Estimates, from a fitted model

# ML-estimated hardness H [GPa]
Mn0.92Co0.08ZrO3, 7.5
Cr$_2$Sn intermetallic, 3.95
Si1 Zr4, 9.0
Rh$_3$Au$_4$ intermetallic, 1.43
Al2Sn2O7 (space group Fd-3m), 17.4
Zr2YbPd4As4, 4.20
CuCS3 (space group R-3c), 2.16
Pd$_7$B$_3$ (palladium boride), 6.8
FeMnNiAu intermetallic, 2.46
Ta2RuO7, 11.2
Bi1.18Ge0.82Pd, 3.08
C1 Ge1 Mo1, 11.6
YbRh$_3$ intermetallic, 1.94
Ti$_{0.8}$W$_{0.2}$C (titanium tungsten carbide), 33.5
MnW2, 10.6
CrCoPd intermetallic, 2.52
Ni$_5$As$_3$ (nickel arsenide), 3.06
Br2 I1 Rb1 Zn1, 0.58
VCoO$_4$ (vanadium cobalt oxide), 8.6
CeNi2Al2B, 9.0
LaPt$_2$Mg$_2$ intermetallic, 3.46
Ti$_{0.27}$Hf$_{0.73}$C (titanium hafnium carbide) (space group Fm-3m, No. 225), 28.4
NbN0.49Se0.49, 7.0
ZrTa$_2$ intermetallic, 4.00
KAl4.536B1.134 (space group Pm-3m), 5.5
Ti0.86Ta0.14C, 30.0
Ga$_6$N (gallium nitride) (space group R-3m, No. 166), 3.77
V$_{17}$O$_{31}$ (vanadium oxide), 11.3
Ag3B4, 7.5
Cs1 Mo6 Se8, 2.94
Mg$_{0.3}$Zn$_{0.7}$Ga$_2$O$_4$ (magnesium zinc gallium oxide), 12.1
Cs$_2$ZrO$_3$ (cesium zirconium oxide), 3.09